Rough figures, taken from calculations and perturbed at random

## beta-Si3N4, Hf occupying one Si site and one B atom in place of a host Si atom side by side
approximate HSE06 results
remark: some electrons of B_Si–Hf_Si(-3) may be the host's own; some electrons of Hf_Si(-2) may be the host's own
defect-pair binding energy for B_Si(-1) + Hf_Si(-2) → B_Si–Hf_Si(-3): -0.47 eV

## rhombohedral LaAlO3 (R-3c), N on O's site next to N on O's site
approximate HSE06 results
binding energy in the neutral charge state: 1.11 eV

## wurtzite GaN, complex of the Si-on-Ga substitution and the Ga monovacancy at nearest-neighbour separation
approximate HSE06 results
binding energy of the complex formed via Si_Ga(+1) + v_Ga(-1) → Si_Ga–v_Ga(0): 1 eV

## diamond, substitutional germanium on the carbon sublattice paired with tin at a carbon site
approximate HSE06 results
remark: Ge_C–Sn_C(0) may not be converged
binding energy of the 0 complex: -3.64 eV

## bixbyite Y2O3, complex of Hf on the Y sublattice and the F-on-O substitution at nearest-neighbour separation
approximate HSE06 results
binding energy (positive if they attract) (between neutral defects): 0.84 eV

## zinc-blende InP, Zn at an In site next to Zn substituting for In
approximate HSE06 results
pair binding energy (Zn_In(-1) + Zn_In(-1) → Zn_In–Zn_In(-2)): -0.16 eV

## beta-Ga2O3 (C2/m), complex of Be on the Ga site and Ge at a Ga site
approximate HSE06 results
complex binding energy for total charge 0: 0.04 eV

## monoclinic ZrO2 (P21/c), nearest-neighbor pair of an Y atom occupying a Zr site and La at a Zr site
approximate HSE06 results
remark: the host may rearrange around La_Zr–Y_Zr(+1); the host may rearrange around La_Zr(+1)
charge-conserving binding energy for La_Zr(+1) + Y_Zr(0) → La_Zr–Y_Zr(+1): 0.52 eV